At the ML-r²SCAN+rVV10 level, Tl2PtCl6(110) on top of YB12(111) shows a smallest cross-interface atomic separation of 1.89 Å.

At the ML-r²SCAN+rVV10 level, the rhombohedral MoS<sub>2</sub>(0001)/Ta<sub>2</sub>Ni(110) interface shows a smallest cross-interface atomic separation of 2.41 Å.

According to ML-r²SCAN+rVV10, the ThSe(100)/CaCN<sub>2</sub>(11-20) interface has a smallest cross-interface atomic separation of 2.49 Å.

At the ML-r²SCAN+rVV10 level, Fm-3m TiC(100) on P21/c TaON(111) shows a smallest cross-interface atomic separation of 1.92 Å.

At the ML-r²SCAN+rVV10 level, the AlAs(110)/polar orthorhombic ZrO<sub>2</sub>(110) interface, fit 3 shows a smallest cross-interface atomic separation of 1.76 Å.

At the ML-r²SCAN+rVV10 level, Pnma Cd2GeAs4(100) on Pca21 ZrO2(110), fit 2 shows a smallest cross-interface atomic separation of 2.08 Å.

According to ML-r²SCAN+rVV10, the LaN(100)/SrNb<sub>2</sub>O<sub>6</sub>(010) interface has a smallest cross-interface atomic separation of 2.16 Å.

According to ML-r²SCAN+rVV10, Fd-3m LaRu2(100) on Pnma PtSi(011) has a smallest cross-interface atomic separation of 2.30 Å.

At the ML-r²SCAN+rVV10 level, the Bi(0001)/HgCdTe<sub>2</sub>(112) [zincblende (110)] interface shows a smallest cross-interface atomic separation of 3.20 Å.

According to ML-r²SCAN+rVV10, the SiC(110) [F-43m]/MoO<sub>3</sub>(100) interface has a smallest cross-interface atomic separation of 1.58 Å.

At the ML-r²SCAN+rVV10 level, the hexagonal Co(0001)/AlGa<sub>3</sub>N<sub>4</sub>(010) [wurtzite (11-20)] interface shows a smallest cross-interface atomic separation of 2.00 Å.

According to ML-r²SCAN+rVV10, the PtCoO<sub>2</sub>(0001)/Ba<sub>3</sub>As<sub>2</sub>O<sub>8</sub>(01-12) interface has a smallest cross-interface atomic separation of 2.04 Å.

At the ML-r²SCAN+rVV10 level, the PtSi(100)/NdGa<sub>2</sub>(10-11) interface shows a smallest cross-interface atomic separation of 2.38 Å.

According to ML-r²SCAN+rVV10, the PdGe(101)/CaIn<sub>2</sub>P<sub>2</sub>(0001) interface has a smallest cross-interface atomic separation of 2.61 Å.

According to ML-r²SCAN+rVV10, the Fe(100)/AlGaAs<sub>2</sub>(100) [zincblende (110)] interface, fit 2 has a smallest cross-interface atomic separation of 2.41 Å.

At the ML-r²SCAN+rVV10 level, the Cr<sub>5</sub>B<sub>3</sub>(112)/ZnSb(100) interface shows a smallest cross-interface atomic separation of 2.21 Å.

According to ML-r²SCAN+rVV10, the LaSb(100)/NiSb(10-10) interface has a smallest cross-interface atomic separation of 2.81 Å.

At the ML-r²SCAN+rVV10 level, the CuBr(110)/orthorhombic perovskite BaTiO<sub>3</sub>(010) interface shows a smallest cross-interface atomic separation of 1.91 Å.

At the ML-r²SCAN+rVV10 level, the Ag(100)/RuSi(110) interface shows a smallest cross-interface atomic separation of 2.51 Å.

At the ML-r²SCAN+rVV10 level, the TaB<sub>2</sub>(10-12)/NaHF<sub>2</sub>(01-12) interface shows a smallest cross-interface atomic separation of 2.17 Å.

According to ML-r²SCAN+rVV10, the YB<sub>2</sub>(11-20)/SrP(10-10) interface has a smallest cross-interface atomic separation of 2.12 Å.

At the ML-r²SCAN+rVV10 level, the NbTe<sub>4</sub>(100)/Ba<sub>3</sub>As<sub>2</sub>O<sub>8</sub>(0001) interface shows a smallest cross-interface atomic separation of 3.49 Å.

According to ML-r²SCAN+rVV10, the CuAu(101)/tetragonal MoO<sub>2</sub>(100) interface has a smallest cross-interface atomic separation of 1.95 Å.

According to ML-r²SCAN+rVV10, the CrB(010)/Sr<sub>2</sub>Nb<sub>5</sub>O<sub>9</sub>(001) interface has a smallest cross-interface atomic separation of 1.98 Å.